# Values estimated by a neural network for real and hypothetical materials

ML-HSE06 run on Ca3Sc4O9 in R-3m, Mn on Sc's site (remark: further charges may be stable) finished: (0/−1) thermodynamic transition level above the valence band edge = 2.9 eV
ML-r²SCAN with HSE06 band edges run on Be2C in Fm-3m, Mg on Be's site (remark: further charges may be stable) finished: (0/−1) thermodynamic transition level above the valence band edge = 2.2 eV
ML-DD-RSH-CAM run on SrGe2P2 in P42mc, P vacancy (remark: further charges may be stable) finished: (0/−1) thermodynamic transition level above the valence band edge = 0.7 eV
ML-HSE06 run on BaS3Te in Pnma, No. 62, Cl(S) (remark: further charges may be stable) finished: (0/−1) thermodynamic transition level above the valence band edge = 1.7 eV